Estimates from a network trained on simulations for real and hypothetical materials:

Calculations on Ge2GaBi5 [Cm] with ML-PBEsol yield a net magnetic moment of 0.000 μB per atom.
With ML-r2SCAN+U, we obtain for AgTiP2O7 [P21/c] an elastic constant (C12) of 64 GPa.
With ML-r²SCAN, we obtain for Fe2Ir3Pt [Cmmm] a density of 17.7 g/cm³.
With ML-r²SCAN, we obtain for GaZrRuIr [F-43m] a reflectance (550 nm) of 50.5 %.